Approximate values: calculated results with some random noise added.

When F replacing O complexed with a missing Ge atom in alpha-quartz GeO$_{2}$ (remark: F_O–v_Ge can rearrange into a lower defect; v_Ge can rearrange into a lower defect) is treated with approximate r²SCAN, the E$_{bind}$ (positive = bound) for F$_{O}^{1+}$ + v$_{Ge}^{1-}$ -> (F$_{O}$-v$_{Ge}$)$^{0}$ is 3.53 eV.
Turning to Sn replacing Ge or Si at the interface between Si$_{0.5}$Ge$_{0.5}$ and the Si(111) substrate (incorporated dose: 1.95x10^14 at/cm2) (remark: the alloy is an ordered stand-in), the approximate r²SCAN segregation energy from bulk Si amounts to 0.01 eV.
Method: approximate r²SCAN; property: E$_{seg}$ (relative to bulk GaN); structure: magnesium substituted for aluminum or gallium at the interface between Al$_{0.25}$Ga$_{0.75}$N and the GaN(0001) substrate (incorporated dose: 2.85x10^14 at/cm2); value: 0.04 eV.
Result for an oxygen divacancy in rutile GeO$_{2}$ (No. 136) (remark: at or just beyond a band edge in HSE06), approximate r²SCAN level, (2−/0) defect level above the top of the valence band: about 3.14 eV.
Within the approximate r²SCAN approximation, the E$_{seg}$ at the most stable site for vanadium in rhodium at 800 K takes the value -0.19 eV.
Estimated ideal work of separation for Pm-3m LuPd(110) on Cmc21 WP2(010) (approximate r2SCAN+rVV10): 2.31 J m⁻².
Method: approximate r²SCAN; property: segregation energy from bulk Si; structure: As_Ge or As_Si at the interface between Si and the Si$_{0.75}$Ge$_{0.25}$(001) substrate (incorporated dose: 0.83x10^14 at/cm2) (remark: the alloy is an ordered stand-in); value: 0.0 eV.
The approximate r2SCAN+rVV10 with HSE06 band edges p-type barrier height for Fm-3m Cu(110) on Pnma SrGd2O4(001) (remark: this method failed a lab check: a barrier's change between two metals on one substrate; 4f levels left out) is 2.8 eV.
With exchange and correlation described by approximate r²SCAN, the (1−/0) defect level above the top of the valence band for Sn on Si's site next to interstitial H in alpha-quartz SiO2 (P3221) is 3.7 eV.
The migration barrier for 3D percolation obtained with approximate r²SCAN for vacancy-assisted diffusion of substitutional Mg on Ru sites in Ru is about 1.95 eV.
Q: What is the approximate r2SCAN (VASP, on a learned potential's structure, cutoff ev: 450, mesh ang: 32, semicore: True) ΔE$_{seg}$ per defect for a Σ7(123) grain boundary in Mo (structure 2) with C at interstitial site 1 and substitutional C at the compressed site? A: about -2.1 eV.
Evaluating the E$_{bind}$ (positive = bound) for neutral defects for Al replacing Hf complexed with N replacing O in polar orthorhombic HfO$_{2}$ (No. 29) with approximate HSE06 gives 1.8 eV.
The approximate r²SCAN E$_{seg}$ (relative to bulk Si$_{0.5}$Ge$_{0.5}$) for interstitial Li at the Si$_{0.5}$Ge$_{0.5}$/Si(110) interface (incorporated dose: 0.6x10^14 at/cm2) (remark: the alloy is an ordered stand-in) is 0.0 eV.
